Crystal & Symmetry & Case & Method & Electron work function [eV] \\
\hline
ScMn$_{7}$Fe$_{5}$ (310) surface & Cm & - & ML-GGA-PBEsol & 4.30 \\
KSc2PaTe4 & R-3m & (01-18) surface & ML-r²SCAN & 3.06 \\
SrIn2Ir3Rh3 & Pmc21 & (012) surface & ML-r²SCAN & 3.96 \\
CaZnSn$_{2}$ (103) surface & P4/mmm & - & ML-r²SCAN & 3.58 \\
CuS (0001) surface & P$\bar{3}$m1 & - & ML-r²SCAN & 5.52 \\
Er$_{2}$Zr$_{3}$Sn$_{4}$ (30$\bar{3}$4) surface & P6$_{3}$/mcm & - & ML-r²SCAN & 3.83 \\
Pd$_{3}$Co$_{2}$Sb (11$\bar{2}$3) surface & P6$_{3}$/mmc & - & ML-r²SCAN+rVV10 & 4.67 \\
GaZr$_{4}$Sb$_{3}$ (10$\bar{1}$2) surface & P6$_{3}$/mmc & - & ML-GGA-PBEsol & 3.79 \\
Na$_{4}$Bi$_{2}$S (112) surface & I4/mmm & - & ML-r²SCAN+rVV10 & 3.10 \\
NaNi$_{2}$Si$_{2}$ (100) surface & I4/mmm & - & ML-r²SCAN & 3.95 \\
Ce$_{4}$PaB$_{2}$N$_{7}$ (100) surface & C2/m & - & ML-r²SCAN & 2.52 \\
VPdAu (20$\bar{1}$) surface & C2/m & - & ML-r²SCAN & 4.61 \\